Estimates, from a fitted model

ML-estimated formation energy [eV atom⁻¹]:
ScBr3 | -1.99
SrMg(GeO3)2 | -2.59
SrIn | -0.50
La2ICN3 (Cmmm) | -1.37
Mn2C | -0.11
CsBr3 | -1.11
MgC | 0.06
LuTaTeO6 | -2.68